Pb(111) on C(001) (diamond structure) by ML-r²SCAN+rVV10 (remark: this method failed a lab check) => work of separation (WoS) 1.68 J/m2
Mo₂N(100) with a Pt(001) overlayer by ML-r²SCAN+rVV10 (remark: this method failed a lab check) => work of separation (WoS) 4.22 J/m2